Co(0001) on top of WSi2(110) / ML-r2SCAN+rVV10 (remark: this method failed a lab check) / W_adh (upper limit 2 × metal surface energy) 4.37 J/m^2
AgRhS2 [R-3m] / ML-r2SCANh / predicted E_g (direct) 2.03 eV
Sr2RhIrZn6 [R-3m] / ML-r²SCAN / ratio of absorption cross-section to particle volume for a small sphere suspended in water at wavelengths of 400 to 700 nm 19.1 μm²/μm³
Rb2Pb3(CO3)3F2 [#74] / ML-r2SCAN+rVV10 / B/G 2.48